Properties predicted by machine learning for possibly hypothetical materials (not first-principles results).

| formula | symmetry | method | ħω_p [eV] |
|---|---|---|---|
| CaYSi$_{2}$Te$_{6}$ | R3, #146 | ML-r²SCAN | 1.54 |
| YSc$_{6}$Cu$_{8}$Ge$_{2}$Ru | R3m, #160 | ML-r²SCAN | 2.50 |